Approximate values from a learned model for materials that may not exist.

* Ti<sub>3</sub>HfO<sub>8</sub> (space group P-1), Fe<sub>Hf</sub> defect: ML-r2SCAN with HSE06 band edges (remark: further charges may be stable) ε(0/−1) − E<sub>v</sub> 1.2 eV
* cubic NaF(100)/orthorhombic SnS(100) interface: ML-r2SCAN+rVV10 with HSE06 band edges valence band offset ΔE<sub>v</sub> (positive if lower in SnS) -4.1 eV